(100)-oriented Rb2NaLuH6 surface in Fm-3m; ML-r²SCAN; ionization potential: 4.33 eV
(010)-oriented CuGaSeS surface in Cc; ML-r2SCAN+rVV10; ionization potential: 5.39 eV
GdAl3(BO3)4 in R32, (01-18) surface; ML-r²SCAN; ionization potential: 6.77 eV
(01-12)-oriented ordered Hg0.5Zn0.5O surface in P3_121; ML-r²SCAN; ionization potential: 5.91 eV
(100)-oriented CdGa4S7 surface in C2; ML-r²SCAN; ionization potential: 6.53 eV
Sr3Ge2B4As5P3 in R-3, (10-10) surface; ML-r2SCAN+rVV10; ionization potential: 4.33 eV
(110)-oriented BaGeAs2 surface in I-42d; ML-r²SCAN; ionization potential: 3.74 eV
(001)-oriented K2Hf2F10·H2O surface in Cmce; ML-r2SCAN+U; ionization potential: 8.70 eV
(100)-oriented ZnGa2GeN4 surface in I-4; ML-r²SCAN; ionization potential: 5.43 eV
Lu2O2(CO3) (lutetium dioxycarbonate) in Cmcm, (110) slab; ML-r²SCAN; ionization potential: 6.75 eV
(001)-oriented SrYMgTaO6 surface in P2_1; ML-r²SCAN; ionization potential: 4.94 eV
(112)-oriented SbV3O10 surface in P-4m2; ML-r2SCAN+rVV10; ionization potential: 8.01 eV
TiS2 in C2/m, (10-1) surface; ML-r²SCAN; ionization potential: 6.22 eV
(10-11)-oriented SrMg2(AsO4)2 surface in P-3; ML-r²SCAN; ionization potential: 7.04 eV
(001)-oriented YMnH5 surface in C2/m; ML-r²SCAN; ionization potential: 3.92 eV
(001)-oriented AlTeBr surface in Pbca; ML-r2SCAN+rVV10; ionization potential: 6.76 eV